# Values estimated by a neural network for possibly hypothetical materials

With ML-r2SCAN meta-GGA, we obtain for tetragonal BaMg2ZnBe in I4mm a unscreened plasma energy of free electrons of 4.34 eV.
Calculations on monoclinic Ag2Mg(CO3)2 in C2/m with ML-r2SCAN shifted to the HSE06 gap yield a direct absorption at 589 nm of 0.0 per μm.
With ML-r2SCAN meta-GGA, we obtain for orthorhombic Ca2Pd2Al in Fdd2 a rms Fermi velocity of 3.81 ×10⁵ m/s.
Calculations on a neutral magnesium vacancy defect in hexagonal MgCuGa in P-62m (Mg-rich growth conditions) with ML-r2SCAN meta-GGA yield a unrelaxed formation energy of 1.33 eV.
With ML-r2SCAN meta-GGA, we obtain for tetragonal Ca2MgTa3Cu in I-4m2 a states at Fermi level of 0.73 per eV per atom.
Calculations on tetragonal Pd2Cu9Ni in P4/mmm with ML-r2SCAN meta-GGA yield a mean sound speed of 2.73 km/s.
Calculations on orthorhombic Sc2PdO in Cmmm with ML-r2SCAN meta-GGA yield a formation energy with spin-orbit coupling of -2.00 eV/atom.
Calculations on monoclinic Sr3Sn20O in Cm with ML-r2SCAN meta-GGA yield a states at the Fermi level of 0.193 per eV per atom.